Estimates, from a fitted model

# ML-estimated refractive index; ML-estimated enthalpy of formation from the elements [eV/at.]; ML-estimated volume per atom [Å³ per atom]; ML-estimated static relative permittivity; ML-estimated Debye temperature [K]
K3LiS2O8 (P-3m1) is 1.5, -2.14, 14.4, 6.4, 366
Ba3MgIrO6 is 1.2, -2.50, 15.3, 14.4, 316
Mn3Sc2(GeS4)3 is 2.6, -1.09, 21, 13.4, 313
CsSiON is 1.8, -1.91, 17.6, 8.9, 284
Cu3AsSe3 is 3.5, -0.19, 20, 19.1, 175
Na6Cr10O33 is 2.0, -1.73, 14.3, 7.2, 300
Ta0.1Nb0.9BO4 is 2.3, -2.87, 8.9, 16.7, 767
RbNdAs4O12 (P21/c) is 1.7, -1.96, 14.7, 8.7, 353
Pb0.552Cd0.273Ba0.0648Sr0.1102F2 is 1.7, -2.67, 15.8, 20.5, 239
P2PbO4 is 1.9, -1.94, 14.9, 17.2, 258
Gd3Bi5O12 is 2.3, -2.23, 16.2, 25.1, 282
Rb2NiF4(H2O)2 is 1.4, -1.91, 12.7, 5.5, 291
Mg2.97Fe0.03P2O8 (P21/c) is 1.5, -3.00, 12.1, 5.5, 603
KSrCl2F5 is 1.5, -2.30, 18.5, 6.5, 215
Pb0.2208Ba0.3312Cd0.273Sr0.175F2 is 1.6, -3.26, 15.9, 13.0, 276
K0.16Na0.84AlSiO4 is 1.5, -3.12, 13.2, 6.1, 531
Al2SnO5 is 1.8, -2.87, 10.7, 9.7, 647
C12Ga18H18 is 2.3, -0.04, 12.5, 9.8, 403
KAl(GeO3)2 is 1.7, -2.41, 13.0, 7.5, 496
Ba2CeSe3F2 is 2.2, -2.97, 26, 13.3, 231
K0.9Rb0.1AlS2O8 is 1.5, -2.17, 12.9, 6.0, 442
Pb0.552Cd0.2457Ca0.0273Sr0.175F2 is 1.7, -2.73, 15.7, 18.4, 249
Tb4Ge2S3O7 (I4_1/amd, No. 141) is 2.2, -2.85, 15.3, 14.2, 376
CsDy(WO4)2 (C2/c, No. 15) is 2.0, -2.70, 14.0, 12.6, 292
CaSiH6 is 2.0, -0.16, 9.3, 11.7, 526
Rb2BH4ClO4 is 1.5, -1.74, 13.7, 5.4, 295
Al2SiH0.09O3.3F2.7 is 1.6, -3.55, 9.8, 6.5, 780
Zn4N6O19 is 1.6, -0.70, 12.0, 5.6, 279
C3N is 2.1, 0.19, 11.2, 4.23, 520
FeAgRh4O8 is 2.9, -1.03, 11.4, 12.7, 343
ZnH6C2Br2 is 1.7, -0.35, 13.9, 4.83, 201
ordered K1.5Rb0.5Te is 1.9, -1.22, 46, 5.9, 144